# Output of a DFT surrogate for materials that may not exist

Formula  Symmetry  Functional  Maximum piezoelectric coupling k² for the thickness mode [%]
Po$_2$Te$_3$Se$_3$S$_2$O$_{20}$  Cmm2, No. 35  ML-r²SCAN  7.72
BeCN$_2$  I-42d, No. 122  ML-r²SCAN  0.16
GaAcO$_3$  Pna2$_1$, No. 33  ML-r²SCAN  0.39
La$_3$NbO$_7$  P2$_1$2$_1$2$_1$, No. 19  ML-r²SCAN+U and HSE06  0.06
ZnCN$_2$ (zinc carbodiimide)  I-42d, No. 122  ML-r²SCAN  0.59
K$_2$MgSnS$_4$  Pmn2$_1$, No. 31  ML-r²SCAN  3.07
CuMnInTe$_3$  Cm, No. 8  ML-r²SCAN+rVV10 and PBEsol+U  0.08
CdAlON  Pca21  ML-r²SCAN  5.91
Ag$_4$HgSi$_2$S$_7$  Cc, No. 9  ML-r²SCAN  4.83
MgAlON  Pmc2$_1$, No. 26  ML-r²SCAN  10.46
Lu$_2$Ge$_2$O$_7$ (lutetium digermanate)  P1, No. 1  ML-r²SCAN and HSE06  2.46
Ba3Na2LiGa3Sb6S18  Cc  ML-r²SCAN  2.14
AuNaCl4  P-42c  ML-r²SCAN  0.34
AgLuSe$_2$  Pmn2$_1$, No. 31  ML-r²SCAN+rVV10 and r²SCAN  0.75
NaErNiMoO6  P21  ML-r²SCAN+U and HSE06  2.93
Zn2SeS  Pna21  ML-r²SCAN  0.10
Cu$_2$Cd$_2$O$_5$  Pna2$_1$, No. 33  ML-r²SCAN  0.37
Be$_4$B$_2$P$_2$Pb$_2$W$_3$O$_{19}$  Pc, No. 7  ML-r²SCAN  1.31
K$_3$Rb$_3$Cd$_4$Hg$_2$P$_6$  P1, No. 1  ML-r²SCAN+rVV10 and r²SCAN  0.60
ordered MgSe$_{0.875}$S$_{0.125}$  F-43m, No. 216  ML-r²SCAN  1.37
Co2Ti3O8  Pmn21  ML-r²SCAN+U and PBEsol+U  0.53
CrWMoO6  Pc  ML-r²SCAN+U and HSE06  0.32
Sn2SF3  Amm2  ML-r²SCAN+U and HSE06  8.76
Ag2HgSiS4  Pmn21  ML-r²SCAN+rVV10 and r²SCAN  2.55
Cd$_6$OF$_{11}$  Cm, No. 8  ML-r²SCAN+U and HSE06  1.62
AgMgGaTe$_3$  Cm, No. 8  ML-r²SCAN+rVV10 and r²SCAN  0.23
Ba$_2$YInSe$_5$  Cmc2$_1$, No. 36  ML-r²SCAN+rVV10 and r²SCAN  0.52
AgAlSiS$_4$  I-4, No. 82  ML-r²SCAN  0.86
CaBi$_2$SiO$_6$  R3, No. 146  ML-r²SCAN  39.30
VSnAsO$_7$  C2, No. 5  ML-r²SCAN  3.03
CsRbGeO$_3$  Pna2$_1$, No. 33  ML-r²SCAN  2.40
Be$_2$GaPN$_4$  Pmn2$_1$, No. 31  ML-r²SCAN  0.61